These calculated values have been blurred a little, so none is exact

formula  system  method  +2/0 transition level relative to the CBM (downward) [eV]
β-Si3N4  first-neighbour pair formed by one H atom in an interstitial position and P at a site normally held by Si  approximate HSE06  3.58